Estimates from a network trained on simulations for possibly hypothetical materials.

[ML-r2SCAN] VNi₃Ge in Cmcm, no. 63: reflectivity at 650 nm = 58.9 %
[ML-r2SCAN] PtPdB₄ in I4/mmm, no. 139: reflectivity at 650 nm = 47.4 %
[ML-r2SCAN] CaInZn in P63mc: reflectivity at 650 nm = 66.2 %
[ML-r2SCAN] ReCrB₂ in Amm2, no. 38: reflectivity at 650 nm = 59.7 %
[ML-r2SCAN] Mg₆Zn₂MoAu₁₅ in R-3m, no. 166: reflectivity at 650 nm = 73.4 %
[ML-r2SCAN] Mg₂RhAu₄ in I4/mmm, no. 139: reflectivity at 650 nm = 60.1 %
[ML-r2SCAN] Ti₄SnAs₇ in I-4m2, no. 119: reflectivity at 650 nm = 53.6 %
[ML-r2SCAN] Sc₆Zn₅Ga in Cmmm, no. 65: reflectivity at 650 nm = 53.0 %
[ML-r2SCAN] MgPd₄Sn in C2/m, no. 12: reflectivity at 650 nm = 64.5 %
[ML-r2SCAN] YScMnAl₇Ag₅Pt in P4mm, no. 99: reflectivity at 650 nm = 54.7 %
[ML-r2SCAN] Ni₂RhB in Pmc2₁, no. 26: reflectivity at 650 nm = 63.6 %
[ML-r2SCAN] Cu2PdS4 in Fd-3m: reflectivity at 650 nm = 57.9 %
[ML-r2SCAN] Co₂NiZnO in P4/mmm, no. 123: reflectivity at 650 nm = 52.0 %
[ML-r2SCAN] Rb₃CuF₇ in P4/mbm, no. 127: reflectivity at 650 nm = 11.3 %
[ML-r2SCAN] Zr6Sn2C in P21/c: reflectivity at 650 nm = 49.0 %
[ML-r2SCAN] Pt₃Pd₄As₃ in Pnma, no. 62: reflectivity at 650 nm = 56.2 %
[ML-r2SCAN] La4YTi4N10 in I4/mmm: reflectivity at 650 nm = 28.1 %
[ML-r2SCAN] CaLa2Ti3Al5Cu3 in R3m: reflectivity at 650 nm = 56.4 %
[ML-r2SCAN] Ca₃InC₇ in P-1, no. 2: reflectivity at 650 nm = 40.4 %
[ML-r2SCAN] Ca5Cu2Si10Ni5Au3 in Fmm2: reflectivity at 650 nm = 53.4 %
[ML-r2SCAN] BaSb in Pm-3m, no. 221: reflectivity at 650 nm = 37.4 %
[ML-r2SCAN] Ti5TaRh6 in Immm: reflectivity at 650 nm = 57.5 %
[ML-r2SCAN] MoNi₁₄Al in P4/mmm, no. 123: reflectivity at 650 nm = 69.2 %
[ML-r2SCAN+U+rVV10] BaTiCl₂ in R-3m, no. 166: reflectivity at 650 nm = 27.9 %